# Estimates from a network trained on simulations (not calculations)

Calculations on NiSc2Zr3Pt4AuPb2Sn3 (#119) with ML-HSE06 with spin-orbit coupling yield an estimated band gap of 0.34 eV. With ML-r2SCAN meta-GGA, we obtain for calcium yttrium nitride (Ca3YN8) (#160) an E_f of -0.77 eV/atom. Calculations on I41/a CaZnF4(001) on Pnnm FeAs2(010) with ML-r2SCAN+rVV10 (remark: this method failed a lab check) yield an ideal work of separation (W_sep) of 0.52 J/m². With ML-r2SCAN meta-GGA, we obtain for radium lead cerium oxide (Ra2PbCeO6) (#148) an estimated band gap of 2.39 eV. Calculations on diamond(001) covered by InBi with ML-r2SCAN with HSE06 band edges (remark: this method failed a lab check) yield an n-type barrier height of 4.45 eV. Calculations on KF(100) (Fm-3m)/MoSe2(0001) (P6_3/mmc) with ML-r2SCAN+rVV10 with HSE06 band edges yield a hole barrier from KF into MoSe2 of -2.70 eV. Calculations on amorphous Co-Zr-B alloy (18 at.% Zr and 7 at.% B, balance Co) with ML-r2SCAN meta-GGA (remark: a learned potential made the glass; the modulus is about 15% above a fully relaxed glass's) yield an elastic modulus of 137 GPa. Calculations on crystalline Pd3Au on an amorphous Al2O3 substrate with ML-r2SCAN meta-GGA (remark: a learned potential made the glass) yield an unrelaxed Wad of 0.87 J/m².